Surrogate-model predictions

crystal & symmetry & case & functional & remark & result \\
\hline
low quartz (SiO2) & - & niobium substituting for silicon paired with a Li_i interstitial & surrogate HSE06 & shallow levels aren't counted & energy of the 0/-1 transition above the valence band top 7.28 eV \\
Hf0.5Zr0.5O2 in hafnia's polar orthorhombic form, with Hf and Zr in alternate (001) planes & - & As on the O sublattice with Mg substituting for Hf as its nearest neighbour & surrogate HSE06 & shallow levels aren't counted & ε(-1/-3) above the valence band maximum 3.13 eV \\
monoclinic ZrO2 & P21/c & Be on Zr's site next to interstitial O & ML-HSE06 & shallow levels aren't counted & transition level above valence band (-2/-4) 2.97 eV \\
monoclinic HfO2 & - & one C atom in place of a host O atom with Re substituting for Hf as its nearest neighbour & ML-predicted HSE06 & shallow levels aren't counted & transition level above valence band (+6/+5) 1.67 eV \\
InGaZnO4 & P2/m & Sn_In substitutional defect directly beside Zn occupying one In site, an ordered alloy & estimated HSE06 & shallow levels aren't counted & ε(+1/0) referenced to the valence band edge 0.3 eV \\
silicon & - & Au on Si's site next to Cl on Si's site & surrogate HSE06 & shallow levels aren't counted & ε(+1/0) − E_V 0.64 eV \\
zinc-blende GaSb & - & N interstitial beside a Ni atom occupying a Ga site & ML-HSE06 & shallow levels aren't counted & E(0/-2) − E_VBM 0.45 eV \\
4H-SiC & P63mc & F_Si substitution beside B substituting for C & ML-predicted HSE06 & shallow levels aren't counted & location of ε(+2/+1) above the valence band edge 0.81 eV \\